Machine-learning estimates, not calculations

Compound & Symmetry & Case & Theory & Remark & Result \\
\hline
monoclinic HfO2 & P21/c & V_O-Cu_i complex & surrogate HSE06 & shallow levels aren't counted & +3/+1 level below the conduction band minimum 2.53 eV \\
β-Si3N4 & - & interstitial C beside Cd in place of one Si atom & ML-predicted HSE06 & - & energy released by the reaction Cd_Si(-2) + C_i(+1) → Cd_Si–C_i(-1) 1.98 eV \\
4H-SiC & P63mc & Cu_i-Ni_i complex & ML-predicted HSE06 & - & fixed-charge binding energy for Cu_i(0) + Ni_i(0) → Cu_i–Ni_i(0) 0.85 eV \\
2H-WSe2 & - & substitutional silicon on the tungsten sublattice beside a Lu_W substitution & estimated HSE06 & - & binding energy with pair and constituents neutral 0.75 eV \\